# ML estimates for materials that may not exist (not calculations)

Zr$_2$PbBaO$_6$ in R3, rhombohedral | ML-r2SCAN meta-GGA | shear modulus: 65 GPa
Ge/Al$_{0.8125}$In$_{0.1875}$As$_{0.75}$P$_{0.25}$ heterojunction, pseudomorphic on Ge(110) | ML-HSE06+SOC (remark: this method failed a lab check) | hole barrier from the first layer into the second: 1.15 eV